ML-DFT-r2SCAN predicts that Ga1 Gd3 O6 (I222) has a hole mass of 4 m_e.
ML-HSE06 with spin-orbit coupling where it matters, averaged at 300 K predicts that ordered ZnGa0.75Al0.25PTe (R3m) (carriers: both) has a mean hole mass in HSE06 of 0.4 mₑ.
ML-DFT-r2SCAN gives Ag3BrF2 (C2/m) a hole mass of 1.7 m_e.
ML-r²SCAN+rVV10 predicts that F16 Hg3 Tl10 (I4/m) has a hole mass of 3 m_e.
ML-r²SCAN+U+rVV10 gives Cs3Mn2VCoAs5Cl6 (Pccm) a hole mass of 2.0 m_e.
ML-r²SCAN+rVV10 predicts that Ba2CeAg2S5 (C2/m) has a hole mass of 1.2 m_e.
ML-r²SCAN+U predicts that K1 Mn6 O24 P7 (P2_1/m) has a hole mass of 15 m_e.
ML-HSE06 with spin-orbit coupling where it matters, averaged at 300 K, over all directions gives Sr4P2O (I4/mmm) a mean hole mass in HSE06 of 0.8 mₑ.
ML-DFT-r2SCAN predicts that AcNpO5 (Immm) has a hole mass of 1.9 m_e.
ML-r²SCAN+U predicts that Na2 O6 P2 Ti1 (C2) has a hole mass of 4 m_e.
ML-r²SCAN+rVV10 gives Sb2 Se1 Sr4 (I-42d) a hole mass of 0.6 m_e.
ML-DFT-r2SCAN gives Al20 Ga1 Gd3 O36 (P312) a hole mass of 7 m_e.
ML-r²SCAN+rVV10 gives Cs2 F1 I3 Sn1 (Immm) a hole mass of 0.19 m_e.
ML-DFT-r2SCAN gives ordered Na1.5Li0.5TcSe3 (C2/m) a hole mass of 1.6 m_e.
ML-DFT-r2SCAN predicts that Li3Cd8VS12 (P-4) has a hole mass of 1.6 m_e.
ML-r²SCAN+rVV10 predicts that C10H16ZnO14 (P2/m) has a hole mass of 5 m_e.
ML-DFT-r2SCAN predicts that K5Sc3F14 (P4/mnc) has a hole mass of 20 m_e.
ML-r²SCAN+rVV10 gives Al1 O12 Sc1 Si3 V2 (P-1) a hole mass of 20 m_e.
ML-r²SCAN+rVV10 predicts that C2H6CuISe (Cmc21) has a hole mass of 2.8 m_e.
ML-r²SCAN+rVV10 gives Al1 As1 S4 (P2_1/c) a hole mass of 1.6 m_e.
ML-DFT-r2SCAN gives Cu1 K1 Pa1 S3 (Cmcm) a hole mass of 35 m_e.
ML-r²SCAN+rVV10 predicts that As1 S4 Y1 (P-1) has a hole mass of 1.8 m_e.
ML-r²SCAN+rVV10 gives F6 N2 O2 Ti1 (P2_1/m) a hole mass of 10 m_e.
ML-r²SCAN+rVV10 gives Ho1 Rb2 S4 Sc1 (P2/m) a hole mass of 0.8 m_e.